Estimates, from a fitted model

Each compound, then its ML-estimated band gap energy [eV]
cubic Ge₀.₉₆As₀.₀₄O (No. 225): 2.5
VO₃: 1.8
Zn₂Ge₀.₈₅Ti₀.₁₅O₄: 4.4
KP₀.₉Sb₀.₁: 1.4
V2Rh2Se3S14: 1.0
monoclinic Li₂ZnSiSe₄ (No. 7): 3.1
Cd₀.₅In₂Ga₀.₂₅Ag₀.₂₅Te₄: 0.8
RbTb₂Ag₀.₀₅Cu₀.₉₅Se₄: 1.6
K₇Li₄SnSb₅: 0.9
VAg(PO4)2: 2.0
Sb₅ClO₇: 3.1
Zn₀.₉₁Hg₀.₀₉Te: 1.8
LiInGeS4: 3.2
Mg₀.₂₅Bi₀.₂₄Sb₁.₅₅S₂.₉₆: 1.4
Li₂AgBr₂F: 3.8
TlYb(PTe₃)₂: 0.56
YHo₃O₆: 5.4
Rb4Zr2.2Ge0.8Te16: 0.9
Cu₂.₀₅Mn₀.₉₇₀₂Sr₀.₀₀₉₈Sn₀.₉₉Se₄: 1.2
Li₂SrSnSe₄: 2.2
Sb2Pb2Se3O2 (P21/c): 1.1
Ba3Ti2H4O5: 2.6
LaCoHBr₄: 3.2
Ce₂DyK₃As₂S₁₁: 2.0
RbNdCdSe3: 2.4
Rb₅Na₆(BO₂)₁₁: 5.6
cubic CsNa₂As (No. 225): 0.77
Er0.2Ga1.8O3: 5.0
Cu₃NbS₃.₅₈Se₀.₄₂: 2.5
Sr₃Ga₁.₉Ir₀.₁As₄: 1.0
Sb₃ClO₄: 3.1
P4Pb9O15 (R3m): 3.3